According to ML-r2SCAN+rVV10, Lu<sub>3</sub>N<sub>2</sub>Pb<sub>2</sub> [P-3m1, No. 164] has an estimated electronic band gap of 0.00 eV. According to ML-r2SCAN, Mo<sub>3</sub>NNi<sub>2</sub> [I4mm, No. 107] has an estimated electronic band gap of 0.00 eV. According to ML-HSE06 with spin–orbit coupling, the Al<sub>x</sub>Ga<sub>1−x</sub>As (x = 0.75)–Zn<sub>x</sub>Mg<sub>1−x</sub>S (x = 0.0625) heterointerface, coherently strained to (001)-oriented GaAs (remark: this method failed a lab check) has a VBM of Al<sub>0.75</sub>Ga<sub>0.25</sub>As relative to Zn<sub>0.0625</sub>Mg<sub>0.9375</sub>S of 2.25 eV. At the ML-r2SCAN+rVV10 level, glassy 51.1GeO<sub>2</sub>·40.2MgO·8.7B<sub>2</sub>O<sub>3</sub> (remark: a learned potential made the glass) shows an E-modulus of 83 GPa. At the ML-r2SCAN level, O<sub>9</sub>Rb<sub>3</sub>S<sub>3</sub>Sb<sub>7</sub> [P6<sub>3</sub>, No. 173] shows an estimated electronic band gap of 2.39 eV. At the ML-r2SCAN with HSE06 band edges level, F on O's site in Li3TaO4 [C2/c] (in the growth that favours it most) (remark: further charges may be stable) shows a defect formation enthalpy with the Fermi energy at midgap of -0.37 eV. At the ML-r2SCAN level, C<sub>6</sub>GaIn<sub>2</sub>S<sub>6</sub>Ta<sub>9</sub> [R3m, No. 160] shows a compression modulus of 80 GPa. According to ML-r2SCAN, a-ZrO<sub>2</sub> covered by NiTl (remark: a learned potential made the glass; this method failed a lab check) has a WF_eff of 3.98 eV. According to ML-r2SCAN, GaInMgS<sub>4</sub> [R-3, No. 148] (calculated at 300 K) has a lattice thermal conductivity κ<sub>pure</sub> of isotopically pure material of 5.2 W/mK. According to ML-r2SCAN+rVV10 with HSE06 band edges, rhombohedral RbHoSe<sub>2</sub>(10-14) covered by cubic CsH(100) (remark: 4f levels left out) has a VBM of CsH relative to RbHoSe<sub>2</sub> of -0.55 eV. According to ML-r2SCAN+rVV10, AlAsCl<sub>4</sub>S<sub>2</sub> [P-6, No. 174] has a valence-band hole effective mass of 6.8 mₑ. According to ML-r2SCAN+rVV10, tetragonal GeO<sub>2</sub>(100) grown on rhombohedral NaTlO<sub>2</sub>(10-14) (remark: this method failed a lab check) has a work of separation of 0.65 J/m^2. According to ML-r2SCAN+rVV10, glassy Ge<sub>22</sub>Te<sub>20</sub>Se<sub>58</sub> (remark: a learned potential made the glass) has an E<sub>form</sub> of -0.10 eV atom⁻¹. According to ML-HSE06 with spin–orbit coupling, the GaAs–Ge<sub>1−x</sub>Sn<sub>x</sub> (x = 0.125) heterointerface, coherently strained to (001)-oriented AlAs (remark: this method failed a lab check) has a VBM of GaAs relative to Ge<sub>0.875</sub>Sn<sub>0.125</sub> of -0.82 eV. According to ML-r2SCAN, TaGe2 on GaAs(001) has an interfacial energy per unit area (γ<sub>int</sub>) of 1.21 J/m^2. According to ML-r2SCAN+rVV10, the 1L antimonene/Sn(100) interface has an unrelaxed separation energy per unit area of 0.44 J/m^2.